{"compound": "NdAlGe2O7", "space_group": "P21/c", "method": "ML-DFT-HSE06", "optical permittivity ε_opt": 3.29}
{"compound": "Ba3BP3O12", "space_group": "Ibca, no. 73", "method": "ML-DFT-r2SCAN", "optical permittivity ε_opt": 2.71}
{"compound": "AgLaP2S6", "space_group": "P-1, no. 2", "method": "ML-r²SCAN and r²SCAN+rVV10", "optical permittivity ε_opt": 6.04}
{"compound": "NaMoF4", "space_group": "Pnnm, no. 58", "method": "ML-r²SCAN+U and HSE06", "optical permittivity ε_opt": 2.15}
{"compound": "ScAlHgTe4", "space_group": "I-4, no. 82", "method": "ML-DFT-HSE06", "optical permittivity ε_opt": 7.75}
{"compound": "SrMg5Ta2O2N6", "space_group": "Pc, no. 7", "method": "ML-DFT-r2SCAN", "optical permittivity ε_opt": 5.74}
{"compound": "Cs4Zn3W8Se22", "space_group": "P-1, no. 2", "method": "ML-DFT-r2SCAN", "ion-clamped dielectric constant (r²SCAN)": 7.24}
{"compound": "LiTaTe2", "space_group": "P63/mmc", "method": "ML-HSE06, on the structure from r²SCAN", "high-frequency dielectric constant (HSE06)": 13.1}
{"compound": "Pr6As3SeO14", "space_group": "Amm2, no. 38", "method": "ML-DFT-r2SCAN", "optical permittivity ε_opt": 4.35}
{"compound": "ZnBeIn4S8", "space_group": "F-43m", "method": "ML-DFT-HSE06", "optical permittivity ε_opt": 6.25}
{"compound": "ytterbium orthovanadate", "space_group": "C2/c, no. 15", "method": "ML-DFT-HSE06", "optical permittivity ε_opt": 4.25}
{"compound": "CsAgBe2F6", "space_group": "C2/c, no. 15", "method": "ML-DFT-HSE06", "optical permittivity ε_opt": 2.10}
{"compound": "BeNaAuSnSe4", "space_group": "C2, no. 5", "method": "ML-r²SCAN and r²SCAN+rVV10", "optical permittivity ε_opt": 6.89}
{"compound": "potassium tellurite", "space_group": "P-3, no. 147", "method": "ML-r²SCANh", "optical permittivity ε_opt": 2.64}
{"compound": "NiGeF4", "space_group": "C2", "method": "ML-r²SCAN and r²SCAN+rVV10", "optical permittivity ε_opt": 2.72}
{"compound": "FeAs2BiO8", "space_group": "P-1, no. 2", "method": "ML-r²SCAN+U and HSE06", "optical permittivity ε_opt": 4.13}
{"compound": "ScVO3", "space_group": "R-3, no. 148", "method": "ML-r²SCAN+U and HSE06", "optical permittivity ε_opt": 4.73}
{"compound": "Zr5SnPb9O21", "space_group": "P21, no. 4", "method": "ML-DFT-HSE06", "optical permittivity ε_opt": 5.09}
{"compound": "InVO3", "space_group": "P21/c, no. 14", "method": "ML-r²SCAN+U and HSE06", "optical permittivity ε_opt": 5.18}
{"compound": "MgTiN2", "space_group": "R-3m", "method": "ML-DFT-r2SCAN", "optical permittivity ε_opt": 10.0}
{"compound": "PtSc2ZrO6", "space_group": "Cmmm", "method": "ML-DFT-r2SCAN", "ion-clamped dielectric constant (r²SCAN)": 5.73}
{"compound": "copper scandium oxide", "space_group": "R-3m, no. 166", "method": "ML-DFT-r2SCAN", "optical permittivity ε_opt": 5.52}
{"compound": "Mg2PdO4", "space_group": "Pbam, no. 55", "method": "ML-DFT-HSE06", "optical permittivity ε_opt": 4.96}
{"compound": "BaCd2O3", "space_group": "Cmcm", "method": "ML-DFT-r2SCAN", "ion-clamped dielectric constant (r²SCAN)": 4.66}
{"compound": "Na2ZnNiO4", "space_group": "P2/c", "method": "ML-r²SCAN+U and HSE06", "optical permittivity ε_opt": 5.14}
{"compound": "AlGa2Bi3C3O15", "space_group": "Pna21", "method": "ML-DFT-r2SCAN", "ion-clamped dielectric constant (r²SCAN)": 4.18}
{"compound": "Mg4Al11Ge4AuN20", "space_group": "P1", "method": "ML-DFT-r2SCAN", "optical permittivity ε_opt": 5.13}
{"compound": "Ag2Hf(VO4)2", "space_group": "P-3, no. 147", "method": "ML-DFT-r2SCAN", "optical permittivity ε_opt": 4.37}
{"compound": "HoBO3", "space_group": "P21/m, no. 11", "method": "ML-DFT-r2SCAN", "optical permittivity ε_opt": 3.29}
{"compound": "strontium fluorosilicate", "space_group": "C2, no. 5", "method": "ML-DFT-r2SCAN", "ion-clamped dielectric constant (r²SCAN)": 1.97}
{"compound": "Ca4Be2AlVO9", "space_group": "Cm, no. 8", "method": "ML-DFT-HSE06", "optical permittivity ε_opt": 3.43}
{"compound": "MgGa3Cu4Ge2P15", "space_group": "I-42d, no. 122", "method": "ML-DFT-HSE06", "optical permittivity ε_opt": 11.4}